According to ML-r²SCAN, WLa2O6 in I41/acd has a predicted direct gap Eg^dir of 3.7 eV.
According to ML-r²SCAN+rVV10, a-O84H16 (density 2.206 g/cm³) (remark: a learned potential made the glass; the potential biases the coordination) has an average atomic coordination of 4.
According to ML-r²SCAN, BaMg4Ga2 in Cmmm has a R at λ = 450 nm of 64 %.
At the ML-r²SCAN level, IrIn2F6 in Cm shows a TMF of 8 K.
At the ML-r²SCAN and r²SCAN+rVV10 level, Bi2ZnRb2Cs2 in R-3m shows a highest longitudinal-optic (LO) polar mode frequency of 248 1/cm.
At the ML-r²SCAN level, ZnPdNb3 in I4mm shows an interband contribution to ε2 at 3 eV of 19.
According to ML-r²SCAN, InNi2Co4Ge4 in C2/m has a C12 of 102 GPa.
According to ML-r²SCAN, FeInSO5 in P21/c has a r2SCAN-calculated gap in the absence of spin-orbit effects of 1.8 eV.
According to ML-r²SCAN, Zn2SrS3 in Imm2 has a r2SCAN-calculated gap in the absence of spin-orbit effects of 2.4 eV.
At the ML-r²SCAN level, RhNi2Si6 in Cmmm shows a C33 of 287 GPa.
According to ML-r²SCAN, Bi2EuO4Cl (1 0 2) in P4/mmm has a height of occupied surface states above the valence-band maximum (VBM) of 0.29 eV.
At the ML-r²SCAN level, Al3Ta2Cr4N3 in C2/c shows an RMS Fermi velocity of 1.8 ×10⁵ m/s.